Crystal; Space group; Method; Formation enthalpy [eV atom⁻¹]
LuRbCs2H6; Fm-3m; ML-DFT-r2SCAN; -0.39